{"formula": "CaCoAlGe2", "sg": "I-4m2", "xc": "ML-DFT (r2SCAN)", "elastic stiffness constant C33 [GPa]": 159}